Task: estimate the ML-HSE06+SOC result for Cs₂Rb₉La₃Np₆Ga₂Te₂₃ (space group Cm).
Answer: hole effective mass 2.19 m_0

Task: estimate the ML-r2SCAN+rVV10 result for FrSeO₂Cl (space group P2₁/m).
Answer: hole effective mass 1.07 m_0

Q: What does ML-r2SCAN+rVV10 give for ordered Lu₂Se₂.₂₅S₀.₇₅ (space group P2₁3)?
A: The hole effective mass is 1.13 m_0.

Task: estimate the ML-DFT (r2SCAN) result for K₃F₈ (space group P2₁/c).
Answer: hole effective mass 23.3 m_0

Q: What does ML-r2SCAN+rVV10, averaged at 300 K give for BaS2F10 (space group C2/c)?
A: The average hole effective mass is 10.3 m_0.

Task: estimate the ML-DFT (r2SCAN) result for CuSc₂InS₄ (space group C2/m).
Answer: hole effective mass 0.67 m_0

Q: What does ML-r2SCAN+U+rVV10 give for Li₄MoBr₆F (space group F4̄3m)?
A: The hole effective mass is 3.5 m_0.

Task: estimate the ML-r2SCAN+U result for Cs4Sr18Cr10Cu6O41 (space group Ibam).
Answer: hole effective mass 14.6 m_0